Machine-learning estimates, not calculations

With ML-predicted HSE06, we obtain for vacancy-mediated Ba_Si (V_Si partner) with charge +2 in SiC (4H) an activation energy for migration of 5.56 eV.
With surrogate HSE06, we obtain for the nearest-neighbour configuration of a single O atom replacing Hf and an extra Cu atom between lattice sites in monoclinic HfO2 a complex binding energy with E_F at the conduction band's bottom of 1.76 eV.
Calculations on lanthanum substituting for zirconium next to a Cu_i interstitial in m-ZrO2 with ML-HSE06 yield a stabilization energy of the pair in La_Zr(-1) + Cu_i(+2) → La_Zr–Cu_i(+1) of 0.57 eV.